ML estimates for real and hypothetical materials:

With ML-RPBE, we obtain for the (015) surface of Ni34Zn12O11 in Amm2 an E_ads(H) from RPBE of -0.57 eV.
With ML-RPBE, we obtain for the CoNiCd(110) surface in Pnma an E_ads(O) from RPBE of 0.22 eV.
With an ML model of the study of adsorption in HSE06 (starting from r2SCAN's structures), we obtain for the (130) surface of W3NiH3 in Cmcm an adsorption energy E_ads of O at the HSE06 level of -1.40 eV.
Calculations on the Ba11Te8S8(121) surface in P-4 with ML-RPBE yield a DFT-RPBE CO adsorption energy of -0.28 eV.
With an ML model of the study of adsorption in HSE06+D4 (starting from r2SCAN's structures), we obtain for the Y4NdTe3(010) surface in Cmmm a ΔE_ads(CO) at the HSE06-D4 level of -2.76 eV.
Calculations on the (100) surface of Sr12Si18Sn3Ge in Pnma with ML-DFT (r2SCAN) yield a ΔE_NH3* (r2SCAN) of -0.94 eV.
With ML-RPBE, we obtain for the Y3Fe2Ni7(0001) surface in R-3m an E_ads(N) from RPBE of -0.97 eV.
Calculations on the Ti2Sb(101) surface in Fddd with an ML model of the study of adsorption in HSE06 (starting from r2SCAN's structures) yield an adsorption energy E_ads of O at the HSE06 level of -3.12 eV.
With ML-RPBE, we obtain for the MnPd5Sn(001) surface in P4/mmm a DFT-RPBE NH adsorption energy of 0.67 eV.
With ML-DFT (r2SCAN), we obtain for the HfIn2Sb3S2(10-10) surface in P3m1 a hydrogen adsorption energy calculated with the r²SCAN functional of -0.16 eV.
With an ML model of the study of adsorption in HSE06 (starting from r2SCAN's structures), we obtain for the Y3Rh8Zn(11-20) surface in R3m an adsorption energy E_ads of H at the HSE06 level of -0.92 eV.
With an ML model of the study of adsorption in HSE06 (starting from r2SCAN's structures), we obtain for the vanadium digermanide(010) surface in Cmcm an adsorption energy E_ads of H at the HSE06 level of 0.00 eV.
With an ML model of the study of adsorption in HSE06+D4 (starting from r2SCAN's structures), we obtain for the ordered GeSe0.2S0.8(11-2) surface in P2_1/c a HSE06+D4 adsorption energy of hydrogen of 0.79 eV.
Calculations on the (010) surface of Hf2Cu4Pt9 in Cmmm with ML-DFT (r2SCAN) yield a ΔE_OH* (r2SCAN) of 0.13 eV.
Calculations on the (001) surface of CuRhSnSe4 in Imma with ML-RPBE yield an E_ads(Cl) from RPBE of -0.05 eV.
With an ML model of the study of adsorption in HSE06+D4 (starting from r2SCAN's structures), we obtain for the Ba4TiO6(001) surface in I4/mmm a HSE06+D4 adsorption energy of fluorine of 0.12 eV.
Calculations on the LaAg2(031) surface in Imma with ML-RPBE yield a DFT-RPBE OH adsorption energy of -1.74 eV.
Calculations on the CoTeSe(0001) surface in P3m1 with an ML model of the study of adsorption in HSE06+D4 (starting from r2SCAN's structures) yield a HSE06+D4 adsorption energy of hydrogen of 0.17 eV.
With an ML model of the study of adsorption in HSE06 (starting from r2SCAN's structures), we obtain for the BaSrSi2O6(110) surface in P4/mmm an adsorption energy E_ads of H at the HSE06 level of 0.85 eV.
With an ML model of the study of adsorption in HSE06 (starting from r2SCAN's structures), we obtain for the (112) surface of SrCaGa2Cu12Sn2 in P-4m2 a HSE06 adsorption energy of NH3 of -0.90 eV.
Calculations on the (11-21) surface of DyAgAl in P-62m with ML-RPBE yield an E_ads(Cl) from RPBE of -2.40 eV.
Calculations on the Sc11Pt4Ga9(0001) surface in R3 with an ML model of the study of adsorption in HSE06+D4 (starting from r2SCAN's structures) yield a ΔE_ads(CO) at the HSE06-D4 level of -2.10 eV.
With ML-RPBE, we obtain for the CaPd2In(10-1) surface in P2_1/m a DFT-RPBE OH adsorption energy of -0.88 eV.
Calculations on the Ag14ZnSi(001) surface in Amm2 with ML-RPBE yield an E_ads(Cl) from RPBE of -0.79 eV.